compound & theory & remark & result \\
\hline
KTaO3/SrSnO3 on K0.5Ag0.5NbO3(001) & an ML model of a dielectric-dependent hybrid+SOC & this method failed a lab check & valence band offset E_v(KTaO3) − E_v(SrSnO3) 0.46 eV \\
β-In0.5Ga1.5O3/β-Ga2O3 on β-Al1.5Ga0.5O3(001) & an ML model of a dielectric-dependent hybrid+SOC & this method failed a lab check & valence band offset E_v(β-In0.5Ga1.5O3) − E_v(β-Ga2O3) 0.22 eV \\